Estimated by a model fitted to DFT

Crystal  Symmetry  System  Theory  Result
baddeleyite-type HfO2  -  nearest-neighbor pair of Nb replacing a Hf atom and K substituting for Hf  surrogate HSE06  fixed-charge binding energy for K_Hf(-3) + Nb_Hf(-1) → K_Hf–Nb_Hf(-4) -0.52 eV
rutile SnO2  -  complex of Be in place of one Sn atom and Cd replacing a Sn atom  estimated HSE06  energy gain upon Be_Sn(0) + Cd_Sn(0) → Be_Sn–Cd_Sn(0) 1.58 eV
β-Ga2O3  -  nearest-neighbour pair of a single Sn atom replacing Ga and N on the O sublattice  ML-HSE06  complex binding energy with E_F at the conduction band's bottom 0.77 eV
hexagonal La2O3  -  Sr_La-Ni_i pair  ML-predicted HSE06  complex binding energy for total charge +2 0.74 eV
alpha-quartz silicon(IV) oxide  P3₂21  complex of lithium incorporated on the silicon sublattice and vanadium at an interstitial site  ML-predicted HSE06  Eb (positive = bound) for (Li(Si)–vanadiumᵢ) (q = -2) from Li(Si) (q = -3) + vanadiumᵢ (q = +1) 3.75 eV
2H-WSe2  -  interstitial Cu atom directly beside one Al atom in place of a host W atom  surrogate HSE06  neutral binding energy 1.78 eV
2H-MoS2  P63/mmc  nearest-neighbor pair of F in place of one S atom and Ba replacing a Mo atom  estimated HSE06  pair binding energy (Ba_Mo(-1) + F_S(0) → Ba_Mo–F_S(-1)) 2.23 eV
monoclinic ZrO2  -  interstitial F next to interstitial Fe  estimated HSE06  energy gain upon F_i(-1) + Fe_i(0) → F_i–Fe_i(-1) 0.28 eV
wurtzite AlN  P63mc  P at a site normally held by Al adjacent to the Mn-on-Al substitution  estimated HSE06  fixed-charge binding energy for Mn_Al(-1) + P_Al(+2) → Mn_Al–P_Al(+1) 1.31 eV
quartz-type GeO2  -  Na interstitial beside Li substituting for Ge  ML-HSE06  binding energy for Li_Ge(-3) + Na_i(+1) → Li_Ge–Na_i(-2) 3.43 eV
θ-Al2O3  C2/m  Mg_Al substitution beside Fe at an Al site  surrogate HSE06  binding energy (positive if they attract) (Fe_Al(-1) + Mg_Al(-1) → Fe_Al–Mg_Al(-2)) -0.48 eV
β-Si3N4  -  Mg replacing a Si atom next to Zr at a Si site  ML-HSE06  stabilization energy of the pair in Mg_Si(-2) + Zr_Si(0) → Mg_Si–Zr_Si(-2) 0.06 eV